Surrogate-model predictions

Within ML-r2SCAN+rVV10, Pt(111) on Mo2C(111) (ζ-Fe2N structure) (remark: this method has passed no lab check, and failed one on pairs that react) is found to have a separation work of 4.02 J/m2.
a La(0001) (P63/mmc)/Mo2B(001) (I4/mcm) junction was studied in ML-r2SCAN+rVV10, where its ideal work of separation (W_sep) equals 3.01 J/m2.
a ThGe(100) (Fm-3m)/NbC(100) (Fm-3m) junction was studied in ML-r2SCAN+rVV10, where its ideal work of separation (W_sep) equals 2 J/m2.
I41/amd Sn(100) on P21212 As2SO6(001) was studied in ML-r2SCAN+rVV10 (remark: this method failed a lab check: work of separation), where its ideal work of separation (W_sep) equals 0.28 J/m2.
the MnP-structured PtSi(111)–Hf(0001) interface was studied in ML-r2SCAN+rVV10 (remark: this method has passed no lab check, and failed one on pairs that react), where its separation work equals 4.09 J/m2.
Fm-3m Pd(100) on P6/mmm VB2(10-12) was studied in ML-r2SCAN+rVV10, where its ideal work of separation (W_sep) equals 4.61 J/m2.
Within ML-r2SCAN+rVV10, a PbF2(110) (Fm-3m)/GeO2(10-11) (P3121) junction is found to have an ideal work of separation (W_sep) of 0.83 J/m2.
Within ML-r2SCAN+rVV10, a BaSe3(001) (P-421m)/Cs2PtCl6(100) (Fm-3m) junction is found to have an ideal work of separation (W_sep) of 0.18 J/m2.
Within ML-r2SCAN+rVV10, a TiO(001) (C2/m)/Yb(111) (Fm-3m) junction is found to have an ideal work of separation (W_sep) of 2 J/m2.
Within ML-r2SCAN+rVV10, the β-YF3-structured YF3(010)–V(110) interface (remark: this method failed a lab check: a work of adhesion's change between two substrates) is found to have a separation work of 0.76 J/m2.
the FeSi-structured CoSi(110)–V(110) interface was studied in ML-r2SCAN+rVV10 (remark: this method has passed no lab check, and failed one on pairs that react), where its separation work equals 4.43 J/m2.
a Cu2GeTe3(010) (Imm2)/CuScS2(11-20) (P3m1) junction was studied in ML-r2SCAN+rVV10 (remark: this method failed a lab check: work of separation), where its ideal work of separation (W_sep) equals 0.46 J/m2.
Within ML-r2SCAN+rVV10, a TiTe2(0001) (P-3m1)/Mg(10-10) (P63/mmc) junction is found to have an ideal work of separation (W_sep) of 0.83 J/m2.
Within ML-r2SCAN+rVV10, a ZrTe(11-20) (P-6m2)/ZnGeN2(100) (Pna21) junction (remark: this method failed a lab check: work of separation) is found to have an ideal work of separation (W_sep) of 2.05 J/m2.
Within ML-r2SCAN+rVV10, La(111) on SiC(10−10) (4H structure) (remark: this method failed its lab check) is found to have a separation work of 3.33 J/m2.
Within ML-r2SCAN+rVV10, a PbTiO3(100) (P4mm)/SrSnO3(010) (Pnma) junction is found to have an ideal work of separation (W_sep) of 2.96 J/m2.